crystal  functional  remark  conduction band step from GaN to Hf0.7Sm0.3O1.85 [eV]
a-Hf0.7Sm0.3O1.85/GaN gate stack  ML-r2SCAN with hybrid band edges  a learned potential made the glass; this method failed a lab check; 4f levels left out  1.76